Estimates, from a fitted model

# ML-estimated bulk modulus [GPa]; ML-estimated Young's modulus E [GPa]
K3Fe6Si11 | 84 130
TiCrSb | 104 140
Ba2CaGe2O7 | 81 100
La0.76Sr0.24B6 | 169 310
Te5Pb4 | 36.0 50
CoAs2.86P0.06 | 128 210
Mg9Fe4 (Cmcm) | 59 80
Ce7Ni2.8Cu0.2 | 29.7 35
CeVS4 | 57 60
CeFeS3 | 72 90
K2Ca(SiO3)2 | 71 100
La2Ti2S7 (Fd-3m) | 76 90
CeSb12Ir4 | 105 150
Zr0.99Ti0.03S2 | 37.8 62
Ca0.13Sr0.87Co1.9As2 | 64 100
Hf2P | 150 220
Pr3Bi5O12 | 70 90
CoSi(OH)6 | 63 80
CeLi2Si2 (I4/mmm) | 57 110
YbMgSi4N7 (P63mc) | 189 300
Mg0.99Mn0.01O2H2 | 40.8 90
LaFeO4 | 117 140
Te3P2 (C2/m) | 26.6 43
Ga1.94Al0.06HgS4 | 48.3 61